Surrogate-model predictions

With ML-predicted HSE06, we obtain for Ti$_{\mathrm{Sn}}$–Sb$_{\mathrm{Sn}}$ in tetragonal rutile SnO$_{2}$ a pair binding energy for (Sb$_{\mathrm{Sn}}$–Ti$_{\mathrm{Sn}}$)$^{•}$ from Sb$_{\mathrm{Sn}}^{•}$ + Ti$_{\mathrm{Sn}}^{×}$ (positive = bound) of 0.08 eV.